GaSbSe3S (P1) by ML-r2SCAN+rVV10 => hole mass 0.97 m_e
SiSe₃ (P1̄) by ML-r2SCAN+rVV10 => hole mass 1.67 m_e
BaK₂SiTe₄ (Cm) by ML-HSE06+SOC => hole mass 0.72 m_e
TaMnInAu3I6O22 (P1) by ML-r²SCAN => hole mass 12.1 m_e
NbKI₆ (P3) by ML-r2SCAN+rVV10 => hole mass 1.52 m_e
magnesium fluosilicate (Fm3̄m) by ML-r²SCAN => hole mass 4.5 m_e
Tb₅O₁₀Te₂Cl₃ (C2/m) by ML-r²SCAN => hole mass 3.8 m_e
AlAgRbF₆ (Pnma) by ML-r²SCAN => hole mass 9.8 m_e
InYLa₂O₆ (P2₁/c) by ML-r²SCAN => hole mass 2.13 m_e
Sn₂UNa₂S₆ (C2/m) by ML-r2SCAN+rVV10 => hole mass 0.96 m_e
NpS₂ (Fm3̄m) by ML-r²SCAN => hole mass 1.66 m_e
Fe₁₄Sr₁₂O₃₃ (I4̄) by ML-r2SCAN+U => hole mass 7.4 m_e
Cs4Hf2Zn2SeS7 (P-1) by ML-r2SCAN+rVV10, averaged at 300 K => mean hole mass 2.04 mₑ
Nb₂SO₈ (P1) by ML-r2SCAN+rVV10, averaged at 300 K => mean hole mass 4.9 mₑ
C12H11Cl2CuN3 (P21) by ML-r2SCAN+rVV10 => hole mass 12.3 m_e
CuBaBSe₃ (C2/m) by ML-r²SCAN => hole mass 0.72 m_e
BaSn4(AsO4)6 (P-3) by ML-r²SCAN => hole mass 14.3 m_e
AlLiCs₂As₂ (Ibam) by ML-r2SCAN+rVV10 => hole mass 1.07 m_e
ThCaCs₂Te₄ (P2/m), carriers: both by ML-HSE06 with spin-orbit coupling where it matters, averaged at 300 K => mean hole mass in HSE06 0.76 mₑ
TiSnMnO₆ (P4₂nm) by ML-r2SCAN+U => hole mass 1.81 m_e
C20H14O4 (P-1) by ML-r2SCAN+rVV10 => hole mass 5.8 m_e
Pr3AlFe2O9 (P-6m2) by ML-r2SCAN+U => hole mass 2.61 m_e
FrNiO2 (C2/m) by ML-r2SCAN+U => hole mass 3.6 m_e
caesium nickel chloride (P6₃/mmc) by ML-r2SCAN+U+rVV10 => hole mass 3.8 m_e